Predictions of a model fitted to DFT for materials that may not exist (not calculations)

compound & space group & system & method & remark & result \\
\hline
SrBeAsH & P3m1, no. 156 & (11-20) slab & ML-DFT (r2SCAN) & - & γ_surf 0.83 J m⁻² \\
SrS (100)/Si (111) junction, fit 2 & - & - & ML-r2SCAN+rVV10 with HSE06 band edges & - & VBM of SrS relative to Si -2.36 eV \\
2L-In2GeI2 & - & - & ML-r2SCAN+rVV10 & this method failed a lab check & separation energy per unit area 0.215 J m⁻² \\
amorphous La40Ca36B13Si11 oxide & - & - & ML-r2SCAN+rVV10 & a learned potential made the glass & formation energy -3.37 eV/atom \\